# ML estimates for materials that may not exist

* LaVAl2 (P-1, no. 2): ML-DFT-r2SCAN bulk modulus K 68 GPa
* Ba18Ta7H6Au6N27 (C2/c, no. 15): ML-DFT-r2SCAN bulk modulus K 65 GPa